Values estimated by a neural network for real and hypothetical materials (not simulated directly).

Calculations on BiScO3(010) on Y3Al5O12(100) with ML-r²SCAN+rVV10 (remark: this method failed a lab check) yield a work of separation W_sep of 2.07 J/m^2.